1. HfMo2O8 in P-31c: ML-HSE06 electronic contribution to the dielectric constant 3.51
2. MgFe2O4 in P4122: ML-r²SCAN electronic contribution to the dielectric constant 5.13
3. Ge₃HK₂N₃O₃ in #63: ML-r²SCAN electronic contribution to the dielectric constant 3.14
4. BiFeO3 in C2/c: ML-r2SCAN+U and HSE06 electronic contribution to the dielectric constant 6.21